| formula | symmetry | theory | remark | result |
|---|---|---|---|---|
| tetragonal Mg3Sn4Al | P4/mmm, tetragonal | ML-r2SCAN | - | heat of formation 0.0 eV/atom |
| monoclinic C15H16O2 | P2_1, monoclinic | ML-r2SCAN+rVV10 | - | heat of formation -0.1 eV/atom |
| (010) orthorhombic MgAl2SiAs4 surface | Pmn2_1, orthorhombic | ML-r2SCAN | - | E_surf 0.6 J m⁻² |
| Rb2PtCl6 | Fm-3m | ML-r2SCAN+rVV10 | without LO-TO splitting | highest phonon wavenumber at q = 0 (without LO–TO splitting) 334 1/cm |